Calculated results with some random noise added

Hf0.5Zr0.5O2 in hafnia's polar orthorhombic form, with Hf and Zr in alternate (001) planes, H at an interstitial site directly beside a single La atom replacing Hf / approximate HSE06 / binding energy of the complex formed via La_Hf(-1) + H_i(+1) → La_Hf–H_i(0): 0.85 eV